Estimates only: a machine-learned model predicted what each named method would give, and no value below is a calculation or measurement. Some random noise has been added.

For a single Zn atom replacing Si placed at the IrO₂-on-SiGe(100) interface (remark: an idealized interface), the ML-predicted r²SCAN bulk-to-interface transfer energy (dopant energy at the best interface site minus that in the semiconductor) is about -1.5 eV.
The value we adopt for the ML-predicted r²SCAN interface segregation energy of substitutional Sb at the junction of Cr (bcc) and SiGe(100) (remark: an idealized interface) is -0.6 eV.
The ML-predicted r²SCAN data give the interfacial segregation energy (energy at the preferred interface site, taking the semiconductor interior as zero) for the Be-on-Ge substitution in the interfacial region of ZrSi₂ (C49)/Ge(110) (remark: an idealized interface) as -0.53 eV.
Here the binding energy (positive if they attract) (between neutral defects) for In replacing Al neighboring an interstitial Pd atom in B3 AlAs is given by ML-predicted HSE as about 0.7 eV.
The ML-predicted HSE value of the trapping energy (energy released when the neutral cluster binds one more neutral interstitial) for an extra H atom between lattice sites bound to the AsV cluster in Ge is 2.15 eV.
What does ML-predicted r²SCAN+rVV10 give for the work of adhesion (energy per area to part the interface into relaxed surfaces, leaving the impurity where the energy is lower) of Fe2P-type Pd₂Si(0001) coated with Ir(111), with O at an areal density of 8.3 nm^-2 at the boundary (remark: this method has passed no lab check, and failed one on pairs that react)? 1.6 J/m2.
